Approximate values from a learned model for possibly hypothetical materials.

| crystal | space group | system | theory | remark | result |
|---|---|---|---|---|---|
| β-(Al$_x$Ga$_{1-x}$)$_2$O$_3$ (x = 0.625)/β-Al$_{0.5}$In$_{0.25}$Ga$_{1.25}$O$_3$ (substrate: β-Ga$_2$O$_3$($\bar{2}$01)) | - | - | an ML model of a dielectric-dependent hybrid with spin–orbit coupling | this method failed a lab check | valence-band offset (β-Al$_{1.25}$Ga$_{0.75}$O$_3$ minus β-Al$_{0.5}$In$_{0.25}$Ga$_{1.25}$O$_3$) -0.42 eV |
| copper tantalum telluride (Cu$_3$TaTe$_4$) | No. 215 | - | ML-r2SCAN and r2SCAN+rVV10 | - | static dielectric constant κ 9.0 |
| TaAlSrO$_5$ | No. 15 | aluminum antisite on the strontium site ($\mathrm{Al_{Sr}}$), optimal growth conditions for forming the defect | ML-r2SCAN with HSE06 band edges | further charges may be stable | formation energy ΔE$_f$ with the Fermi level at the center of the bandgap 1.36 eV |
| Sr$_{0.8}$Hf$_{0.2}$O$_{1.2}$/1L WS$_2$ interface | - | - | ML-r2SCAN with hybrid band edges | a learned potential made the glass; this method failed a lab check | CBO (Sr$_{0.8}$Hf$_{0.2}$O$_{1.2}$ relative to WS$_2$) 3.07 eV |
| Hg$_5$Sn$_{21}$Tl$_{10}$Li$_3$Cs$_{18}$ | No. 2 | - | ML-r2SCAN meta-GGA | - | static dielectric constant κ 15.8 |
| AuRhIn$_3$Ca$_9$ | No. 2 | - | ML-r2SCAN meta-GGA | - | formation energy -0.47 eV/atom |
| Al$_{22.2}$Si$_{12.4}$Y$_{5.3}$B$_{4.4}$O$_{21.1}$N$_{34.5}$ glass | - | - | ML-r2SCAN with HSE06's shift | a learned potential made the glass; this method failed a lab check | estimated Tauc optical gap 4.44 eV |
| tetragonal CdZnTe$_2$(001) [zincblende (100)]/rhombohedral La$_4$Ti$_3$O$_{12}$(0001) | - | - | ML-r2SCAN+rVV10 with HSE06 band edges | - | valence-band offset (CdZnTe$_2$ minus La$_4$Ti$_3$O$_{12}$) 2.61 eV |